Machine-learning estimates, not calculations

TlInSe2(110)/NaErS2(10-14) was studied in surrogate r²SCAN+rVV10, where its work per unit area to separate the interface into two free surfaces equals 0.49 J m⁻².

Within surrogate r²SCAN+rVV10, a film of Ru(0001) on Ti-terminated Ti2SnC(0001) (211 MAX type) (remark: this method has passed no lab check, and failed one on pairs that react) is found to have a reversible work per unit area to separate the interface into two free surfaces of 5.59 J m⁻².

Within surrogate r²SCAN+rVV10, Cu3Au(100)/RbH(100) (remark: this method failed a lab check: work of separation) is found to have a work per unit area to separate the interface into two free surfaces of 0.98 J m⁻².

YPt2(100)/Ta(100) was studied in surrogate r²SCAN+rVV10, where its work per unit area to separate the interface into two free surfaces equals 4.39 J m⁻².

Within surrogate r²SCAN+rVV10, I4/mmm Ba3In2O6(001) on P63mc CdS(10-10) is found to have a work per unit area to separate the interface into two free surfaces of 0.72 J m⁻².

Ba2In2O5(100)/Ag3PO4(100) was studied in surrogate r²SCAN+rVV10, where its work per unit area to separate the interface into two free surfaces equals 2.1 J m⁻².

Within surrogate r²SCAN+rVV10, Co2AlSi2(11-20)/Y4C5(010) is found to have a work per unit area to separate the interface into two free surfaces of 2.65 J m⁻².

I4/mcm Hf2Si(001) on Pm-3m TmIn3(100) was studied in surrogate r²SCAN+rVV10, where its work per unit area to separate the interface into two free surfaces equals 3.15 J m⁻².

Within surrogate r²SCAN+rVV10, Im-3m Nb(111) on P63/mmc Dy(0001) is found to have a work per unit area to separate the interface into two free surfaces of 3.1 J m⁻².

Within surrogate r²SCAN+rVV10, Pnnm In4Te3(010) on P-4m2 InGaSb2(001) [zincblende (100)] is found to have a work per unit area to separate the interface into two free surfaces of 0.39 J m⁻².

Pm-3m ScPd3(111) on R3m NiS(10-11) was studied in surrogate r²SCAN+rVV10, where its work per unit area to separate the interface into two free surfaces equals 2.51 J m⁻².

Within surrogate r²SCAN+rVV10, Nb3Au(100)/GeAsSe(001) (remark: this method failed a lab check: work of separation) is found to have a work per unit area to separate the interface into two free surfaces of 2.61 J m⁻².